formula & space group & case & method & remark & result \\
\hline
SnCa$_{2}$As$_{2}$ & P2$_{1}$/c & H$_{\mathrm{i}}$ & ML-DD-RSH-CAM & further charges may be stable & transition level above valence band (+1/0) 0.42 eV \\
Dy2U2Cr2Sn5S17 & P21/c & - & ML-r2SCAN & - & hole mass 2.98 m_e \\
β-Al1.25In0.5Ga0.25O3/β-Al0.75Ga1.25O3 on β-Al0.25In0.25Ga1.5O3(010) & - & - & an ML model of a dielectric-dependent hybrid+SOC & this method failed a lab check & electron barrier from the first layer into the second 0.31 eV \\
non-crystalline Ga$_{37.4}$Ti$_{3.4}$Al$_{1.3}$O$_{44.7}$N$_{13.3}$ & - & - & an ML model of a learned potential & - & density 4.36 g/cm³ \\
Al$_{16}$Ga$_{16}$As$_{31}$P & Fmm2 & - & ML-r2SCAN & - & electronic permittivity by r2SCAN 9.7 \\
non-crystalline hafnium lanthanum gallium oxide (Hf$_{0.43}$La$_{0.42}$Ga$_{0.15}$O$_{1.715}$) & - & - & ML-r2SCAN & a learned potential made the glass & static dielectric constant 20.7 \\
hexagonal cadmium selenide (10$\bar{1}$0) with a strontium fluoride (110) overlayer, lattice match 2 & - & - & ML-r2SCAN+rVV10 with HSE06 band edges & - & valence offset (film less substrate) -3.92 eV \\
cubic cadmium sulfide (110)/germanium(111) interface, lattice match 3 & - & - & ML-r2SCAN+rVV10 & this method failed a lab check & work of separation 1.21 J/m² \\
Ba$_{3}$Sb$_{2}$Se$_{7}$ & C2/c & - & ML-r2SCAN+rVV10 & - & electron effective mass 1.25 electron masses \\
Mg2Ge2AsP3 & C2 & (010) surface & ML-r2SCAN+rVV10 & - & ionization energy 5.57 eV \\
nickel monosilicide/4H-SiC(0001) stack & - & - & ML-r2SCAN with HSE06 band edges & this method failed a lab check & electron barrier 1.47 eV \\
B5V24Se49 & Cm & - & ML-r2SCAN+D4 & - & formation energy -0.81 eV per atom \\
Co$_{4}$YSr & F$\bar{4}$3m & (110) facet & ML-r2SCAN & - & work function 2.93 eV \\
non-crystalline titanium bismuth oxide (Ti$_{0.52}$Bi$_{0.48}$O$_{1.76}$) & - & - & ML-r2SCAN+rVV10 & a learned potential made the glass & density 6.65 g/cm³ \\
SnSb$_{6}$ & R$\bar{3}$m & (01$\bar{1}$5) facet & ML-r2SCAN & - & surface energy 0.34 J/m² \\
Hf & P63/mmc & dilute In solute & ML-r2SCAN & - & heat of solution from its element -0.57 eV \\